Calculated results with some random noise added

crystal  space group  case  functional  remark  result
quartz-type GeO2  -  Fe(i), q = +3, unpaired electrons: 5  approximate HSE06  -  migration enthalpy (along [0 0 1]) 0.27 eV
ZnSe  F-43m  N migration by the vacancy mechanism, zinc-blende, on Se's site, paired with a vacancy of Se, charge +1  approximate HSE06  -  energy barrier for diffusion (excluding formation) (in all three dimensions) 2.59 eV
zircon-type HfSiO4  -  B_Si-N_O pair  approximate HSE06  B_Si–N_O(+1) has rearranged away from the named sites  +3/+1 charge-state transition energy above the VBM 1.83 eV
4H-SiC  -  P-on-Si substitution and one P atom in place of a host C atom side by side  approximate HSE06  -  binding energy of the complex formed via P_C(+1) + P_Si(+1) → P_C–P_Si(+2) -0.67 eV